Values estimated by a neural network for known or invented materials (not calculations):

1. Al<sub>10</sub>PdSr<sub>3</sub>O<sub>20</sub> (C2/m): ML-r²SCAN static relative permittivity 10
2. AlSr<sub>3</sub>O (P4/mmm): ML-r2SCAN+rVV10 predicted band gap 0.0 eV
3. Fm-3m ErSb(100) on Fm-3m SrSe(100): ML-r2SCAN+rVV10 (remark: this method failed a lab check) work of interfacial separation 0.7 J/m²
4. YBiSe<sub>3</sub> (R3m): ML-r2SCAN+D4 predicted band gap 1.5 eV
5. W (Pm-3n), dilute Te solute: ML-r²SCAN solution energy E<sub>sol</sub> (elemental solute reference) 3.0 eV
6. Ir(001) coating on ZrN(110) (rock salt type): ML-r2SCAN+rVV10 (remark: this method failed a lab check) work of separation (WoS) 4.5 J/m²
7. (10-14)-oriented ZrSiSe<sub>4</sub> surface (P-3m1): ML-r²SCAN surface energy per unit area 0.3 J/m²
8. Al<sub>2</sub>Be<sub>2</sub>O<sub>5</sub> (Pna2<sub>1</sub>): ML-r²SCAN static relative permittivity 8